| Formula | Symmetry | Theory | Result |
|---|---|---|---|
| Ni2Cu3Fe | Cmmm, #65 | ML-r²SCAN | lowest free-carrier plasma energy 4.96 eV |
| Al0.9375Ga0.0625P/In0.0625Ga0.9375P0.6875Sb0.3125 on AlP0.75Sb0.25(110) | - | ML-HSE06 with spin–orbit coupling | estimated bandgap of the second layer 1.36 eV |
| Al2P2Se6 | R3, #146 | ML-r2SCAN+rVV10 shifted to the HSE06 gap | n⊥c (λ = 589 nm) 3.53 |
| Ni7Ru24Pb | Pm-3m, #221 | ML-r²SCAN | energy of the lowest non-ferromagnetic order relative to the ferromagnetic state 1 meV per magnetic atom |